Surrogate-model predictions for known or invented materials.

[ML-HSE06] KTaAs2 [P-4m2]: estimated band-gap energy = 0.20 eV
[ML-HSE06] tetragonal Cs₃MgF₅ [P4/mmm, no. 123]: estimated band-gap energy = 7.52 eV
[ML-DD-r2SCANH with spin-orbit coupling] orthorhombic calcium zirconium selenide (CaZrSe₃) [Pnma, no. 62]: estimated band-gap energy = 1.20 eV
[ML-HSE06] hexagonal CaCdAsH [P6₃mc, no. 186]: estimated band-gap energy = 1.81 eV
[ML-HSE06] monoclinic FrLaYScZnTe₆ [P2₁/c, no. 14]: estimated band-gap energy = 1.70 eV
[ML-HSE06] triclinic Cs₆NiSi₂S₈ [P1̄, no. 2]: estimated band-gap energy = 3.11 eV
[ML-HSE06] tetragonal Rb₂LiNi₂F₇ [I4/mmm, no. 139]: estimated band-gap energy = 6.34 eV
[ML-HSE06] tetragonal YUSe [P4/nmm, no. 129]: estimated band-gap energy = 0.00 eV
[ML-HSE06] 6H-Ba₃ErRu₂O₉ (remark: 4f levels left out): estimated band-gap energy = 1.54 eV
[ML-HSE06] hexagonal SmAgSi [P6̄2m, no. 189] (remark: 4f levels left out): estimated band-gap energy = 0.00 eV
[ML-HSE06] tetragonal Cu₂GaBTe₄ [I4̄, no. 82]: estimated band-gap energy = 1.57 eV
[ML-HSE06] Ni3Hf2O5Mo2 [I4/mmm]: estimated band-gap energy = 0.00 eV
[ML-HSE06 with spin-orbit coupling] orthorhombic Sr₃Cr₃Hg₂O₁₄ [Cmcm, no. 63]: estimated band-gap energy = 3.35 eV
[ML-HSE06] orthorhombic sodium hexafluorogallate (Na₃GaF₆) [Pna2₁, no. 33]: estimated band-gap energy = 8.46 eV
[ML-DD-RSH-CAM with spin-orbit coupling] CaLaAlO4 [I4mm]: estimated band-gap energy = 5.85 eV
[ML-HSE06] Y2VRhSe3O3 [P21/c]: estimated band-gap energy = 1.19 eV
[ML-HSE06] Ba7CaLa8Si8N24 [I4mm]: estimated band-gap energy = 2.45 eV
[ML-HSE06] orthorhombic Sr₆Se₃O [Cmc2₁, no. 36]: estimated band-gap energy = 0.00 eV
[ML-HSE06] triclinic C₁₆H₁₂BrClO₂Se [P1̄, no. 2]: estimated band-gap energy = 3.58 eV
[ML-GW (G0W0 from r2SCAN)] cubic MgTaIrZn [F4̄3m, no. 216]: estimated band-gap energy = 0.73 eV
[ML-HSE06] cubic titanium oxynitrate (TiO(NO₃)₂) [P4₃32, no. 212]: estimated band-gap energy = 4.04 eV
[ML-DD-r2SCANH with spin-orbit coupling] tetragonal CuAu₂ZrTe₄ [P4̄2m, no. 111]: estimated band-gap energy = 0.79 eV
[ML-HSE06] rhombohedral LaUS₂ [R3̄m, no. 166]: estimated band-gap energy = 0.00 eV
[ML-GW (G0W0 from r2SCAN)] NaI [Fm-3m]: estimated band-gap energy = 6.13 eV